Task: estimate the ML-r2SCAN+rVV10 with HSE06 band edges result for P4/nmm LaOBr(001) on I-43m Ca4Al6O13(100).
Answer: valence band offset ΔE$_v$ (positive if lower in Ca$_4$Al$_6$O$_{13}$) -1.2 eV

Q: What does ML-r2SCAN+rVV10 with HSE06 band edges give for the cubic KF(100)/cubic NaBr(100) interface?
A: The valence band offset ΔE$_v$ (positive if lower in NaBr) is -2.2 eV.

Q: What does ML-r2SCAN+rVV10 with HSE06 band edges give for F-43m ZnS(110) on P63/mmc InTe2(0001)?
A: The valence band offset ΔE$_v$ (positive if lower in InTe$_2$) is -1.1 eV.

Q: What does ML-r2SCAN+rVV10 with HSE06 band edges give for the cubic BaZrO$_3$(100)/cubic PtAs$_2$(100) interface?
A: The valence band offset ΔE$_v$ (positive if lower in PtAs$_2$) is -2.4 eV.

Q: What does ML-r2SCAN+rVV10 with HSE06 band edges give for the orthorhombic BaTiO$_3$(100)/orthorhombic CsS(101) interface, fit 3?
A: The valence band offset ΔE$_v$ (positive if lower in CsS) is -2.0 eV.

Task: estimate the ML-r2SCAN+rVV10 with HSE06 band edges result for P-3m1 BaMg2Sb2(0001) on F-43m AlP(110).
Answer: valence band offset ΔE$_v$ (positive if lower in AlP) 1.0 eV

Task: estimate the ML-r2SCAN+rVV10 with HSE06 band edges result for the cubic ZnS(111)B/hexagonal MoTe$_2$(0001) interface, fit 2.
Answer: valence band offset ΔE$_v$ (positive if lower in MoTe$_2$) -0.3 eV

Q: What does ML-r2SCAN+rVV10 with HSE06 band edges give for the tetragonal ZnSb$_2$O$_6$(100)/hexagonal BaAl$_2$O$_4$(0001) interface?
A: The valence band offset ΔE$_v$ (positive if lower in BaAl$_2$O$_4$) is -0.9 eV.

Task: estimate the ML-r2SCAN+rVV10 with HSE06 band edges result for F-43m BeTe(111)B on P-3m1 Pd3P2S8(0001).
Answer: valence band offset ΔE$_v$ (positive if lower in Pd$_3$P$_2$S$_8$) 2.0 eV

Task: estimate the ML-r2SCAN+rVV10 with HSE06 band edges result for the rhombohedral RbDyS$_2$(0001)/tetragonal CuGaSe$_2$(101) interface (remark: 4f levels left out).
Answer: valence band offset ΔE$_v$ (positive if lower in CuGaSe$_2$) 1.1 eV

Task: estimate the ML-r2SCAN+rVV10 with HSE06 band edges result for I-43d Sc4C3(100) on I4/m XeIF7(112).
Answer: valence band offset ΔE$_v$ (positive if lower in XeIF$_7$) 3.2 eV

Q: What does ML-r2SCAN+rVV10 with HSE06 band edges give for the orthorhombic BiGaO$_3$(100)/cubic Mg$_2$Si(111) interface?
A: The valence band offset ΔE$_v$ (positive if lower in Mg$_2$Si) is -2.6 eV.

Q: What does ML-r2SCAN+rVV10 with HSE06 band edges give for the tetragonal MgF$_2$(110)/cubic Ge(100) interface?
A: The valence band offset ΔE$_v$ (positive if lower in Ge) is -6.8 eV.

Task: estimate the ML-r2SCAN+rVV10 with HSE06 band edges result for the cubic CdSe(110)/orthorhombic Cd$_2$GeAs$_4$(100) interface.
Answer: valence band offset ΔE$_v$ (positive if lower in Cd$_2$GeAs$_4$) -1.0 eV

Q: What does ML-r2SCAN+rVV10 with HSE06 band edges give for the cubic CsPbBr$_3$(110)/tetragonal PbTiO$_3$(100) interface?
A: The valence band offset ΔE$_v$ (positive if lower in PbTiO$_3$) is 1.7 eV.

Q: What does ML-r2SCAN+rVV10 with HSE06 band edges give for the cubic SrZrO$_3$(110)/SrCd$_2$P$_2$(0001) (P$\bar{3}$m1) interface?
A: The valence band offset ΔE$_v$ (positive if lower in SrCd$_2$P$_2$) is -2.9 eV.